# ML estimates for real and hypothetical materials

Within ML-r2SCAN with HSE06 band edges, a phosphorus-for-silicon substitution in Al2Ca4Si2O11 (space group #5) (remark: further charges may be stable) is found to have an E(+1/0) - E_VBM of 5.09 eV.
Within ML-r2SCAN+rVV10 with HSE06 band edges, Pm-3m TiRu(100) on P-3m1 Mg3Sb2(10-11) (remark: this method failed a lab check) is found to have a Schottky barrier to the conduction band of 0.01 eV.
Sr3PbO4 (space group Fmm2) was studied in ML-HSE06+D3, where its ΔHf equals -2.45 eV per atom.
amorphous HfO2 with a largely disordered Tc3Sr overlayer was studied in ML-r²SCAN (remark: a learned potential made the glass; this method failed a lab check), where its effective gate work function φm,eff equals 3.44 eV.
SnIn2Al2YSr5 (space group #12) was studied in ML-r²SCAN, where its unscreened plasma frequency equals 2.04 eV.
Within ML-r²SCAN, RhZnCsF6 (space group #74) is found to have an electron effective mass of 2.40 m_e.
amorphous ZrO2 with a crystalline RhW overlayer, with 2 interfacial O atoms per nm² was studied in ML-r²SCAN (remark: a learned potential made the glass; this method failed a lab check), where its effective gate work function φm,eff equals 4.35 eV.
Within ML-r2SCAN+rVV10, from the Fermi surface, RhPd5Ni5Se12NO12 (space group #115) is found to have a mean plasma frequency of 1.72 eV.
GaAlBeSiO6 (space group #14) was studied in ML-r²SCAN, where its high-frequency dielectric constant equals 3.10.
La3ONTe2 (space group #62) was studied in ML-r2SCAN+rVV10, where its effective mass of holes equals 0.90 m_e.
Within ML-HSE06, IrZn2SrO6 (space group #15) is found to have an estimated energy gap of 1.81 eV.
Within ML-r2SCAN+rVV10, the (201) facet of Zn3RuY4 (space group #47) is found to have a WF of 3.36 eV.
TbKO2 (space group #166) was studied in ML-r2SCAN+rVV10, where its r2SCAN-BTE orientationally averaged lattice thermal conductivity at room temperature in the isotopically pure limit equals 9.2 W m⁻¹ K⁻¹.
ordered TlKHg0.75Cd0.25Te (space group #99) was studied in ML-r2SCAN+rVV10, where its incompressibility equals 23.0 GPa.
Within ML-HSE06 + SOC, the Si0.09375Ge0.84375Sn0.0625–Ge heterointerface grown on GaAs0.4375P0.5625(001) (remark: this method failed a lab check) is found to have a valence band step from Ge to Si0.09375Ge0.84375Sn0.0625 of 0.05 eV.
Within ML-r²SCAN, OsIr (space group P4/nmm) is found to have a rigidity modulus of 246 GPa.
The (010) facet of Hf2CaN3 (space group #70) was studied in ML-r²SCAN, where its surface formation energy equals 1.28 J m⁻².
Within ML-r²SCAN, Zn7AuCa2 (space group #115) is found to have a ΔHf of -0.30 eV per atom.
Within ML-r2SCAN+rVV10, SrBOxNy glass (Sr:B = 81:19, O:N = 66:34) (remark: a learned potential made the glass) is found to have an E_form of -2.21 eV per atom.
A neutral titanium vacancy defect in IrV2Ti (space group #216) (Ti-rich limit) was studied in ML-r²SCAN, where its ΔEf equals 3.14 eV.
The (100) facet of rubidium scandium double tungstate (RbScW2O8) (space group #13) was studied in ML-r²SCAN, where its surface formation energy equals 0.36 J m⁻².
The Ga–Mo exchange defect in MoGaPb2O6 (space group #14) (charge: 0) was studied in ML-r2SCAN+U, where its antisite pair formation energy (nearby sites) equals 0.50 eV.
CuLaSrN2 (space group #99) was studied in ML-r²SCAN, where its incompressibility equals 89 GPa.
Within ML-r²SCAN, Pt2GeS3 (space group #14) is found to have a ΔHf of -0.48 eV per atom.
Within ML-r²SCAN, Ba3GaSiSn3 (space group #182) is found to have an estimated energy gap of 0.00 eV.
Within ML-HSE06, the (011) facet of Ba2P2TeO9 (space group #2) (from the bulk band edges) is found to have an ionization potential (IP) of 7.15 eV.
The (010) facet of Cd3Th7N2 (space group #65) was studied in ML-PBEsol, where its WF equals 3.43 eV.
Within ML-r2SCAN+rVV10, KCsGeTeS2 (space group #12) is found to have an effective mass of holes of 1.41 m_e.
Within ML-r2SCAN+rVV10, NHXeSF11As (space group #2) is found to have a ΔHf of -1.70 eV per atom.
Within ML-r2SCAN with HSE06 band edges, an aluminum-for-oxygen substitution in TaGaPbSrO6 (space group #146) (remark: further charges may be stable) is found to have an E(0/-1) - E_VBM of 2.84 eV.
amorphous Y48Mg33Si19 oxide was studied in ML-r2SCAN+rVV10 (remark: a learned potential made the glass), where its modulus of elasticity equals 111 GPa.
Within ML-r²SCAN, the interface between V3B2 and ZnTe(110) is found to have an interfacial energy of 1.86 J m⁻².